Estimated by a model fitted to DFT

* Ce(111)–TaN-ended ε-TaN-structured TaN(11−21) interface: ML-r2SCAN+rVV10 (remark: this method has passed no lab check, and failed one on pairs that react) work of separation 3.44 J/m²
* K3P(0001) on a Li2O(111) substrate: ML-r2SCAN+rVV10 work of separation 0.22 J/m²
* SbI3(01-12) on a CaTiO3(001) substrate: ML-r2SCAN+rVV10 work of separation 0.39 J/m²
* AgGaSe2(101) on a Sr2NBr(0001) substrate: ML-r2SCAN+rVV10 work of separation 0.42 J/m²